Q: What does ML-r²SCAN+rVV10 give for UAs2O6 (space group C2/m, #12)?
A: The predicted band gap is 1.73 eV.

Q: What does ML-r2SCAN meta-GGA give for amorphous Y90Sc10 oxynitride with 39% N (remark: a learned potential made the glass)?
A: The energy of formation (E_form) is -2.53 eV atom⁻¹.

Q: What does ML-r²SCAN+rVV10 give for cubic K2Te(110) on orthorhombic In4Se3(010) (remark: this method failed a lab check)?
A: The work of separation per unit area is 0.44 J/m^2.

Task: estimate the ML-r²SCAN+U result for LaCr(PO4)2 (space group P-3, #147).
Answer: K0 80 GPa

Q: What does ML-r²SCAN+U give for BaFeS2 (space group P4/mmm, #123)?
A: The formation enthalpy is -1.47 eV atom⁻¹.

Q: What does ML-r2SCAN meta-GGA give for the interface between Ta3Al and a-HfSiO4 (remark: a learned potential made the glass; this method failed a lab check)?
A: The effective work function of the metal on the dielectric is 4.06 eV.

Q: What does ML-r2SCAN meta-GGA give for ZnTa on amorphous HfO2 (remark: a learned potential made the glass; this method failed a lab check)?
A: The effective work function of the metal on the dielectric is 3.78 eV.

Q: What does ML-r²SCAN+rVV10 with HSE06 band edges give for NaF(001) with an Au(111) overlayer?
A: The n-type barrier height is 5.02 eV.